Estimated by a model fitted to DFT

formula & space group & case & functional & result \\
\hline
monoclinic HfO2 & - & In_Hf-Co_i pair & ML-estimated HSE06 & Fermi-level-dependent binding energy at the conduction band's bottom 0.21 eV \\
β-Ga$_2$O$_3$ & - & vanadium interstitial complexed with a Ca atom occupying a Ga lattice site & surrogate HSE06 & complex binding energy (neutral pair from neutral constituents, energy released on pairing) 3.88 eV \\
wurtzite GaN & P63mc & interstitial Ni atom immediately neighbouring Mn substituting for Ga & estimated HSE06 & reaction energy gain for Mn_Ga(0) + Ni_i(+1) → Mn_Ga–Ni_i(+1) 0.91 eV \\
wurtzite AlN & - & Zr on Al's site next to interstitial Mn & estimated HSE06 & energy lowering upon pairing, Zr_Al(+1) + Mn_i(+1) → Zr_Al–Mn_i(+2) -0.14 eV \\
Si-I & - & Pd_Si substitution beside phosphorus replacing a silicon atom & ML-HSE06 & binding energy (positive if they attract) (P_Si(+1) + Pd_Si(-1) + e⁻ → P_Si–Pd_Si(-1)) 0.98 eV \\
zinc-blende GaP & - & substitutional Cu on the Ga sublattice paired with interstitial Cl & ML-estimated HSE06 & binding energy (positive if they attract) (Cu_Ga(-2) + Cl_i(0) → Cu_Ga–Cl_i(-2)) 0.54 eV \\
InGaZnO4 & P2/m & Ba_In substitution next to a F interstitial, an ordered alloy & ML-predicted HSE06 & binding energy at E_F = the valence band's top 0.62 eV \\
alpha-Al2O3 & R-3c & complex of W substituting for Al and Sn on the Al sublattice at nearest-neighbour separation & ML-predicted HSE06 & binding energy (positive if they attract) (Sn_Al(+1) + W_Al(+2) → Sn_Al–W_Al(+3)) -0.82 eV \\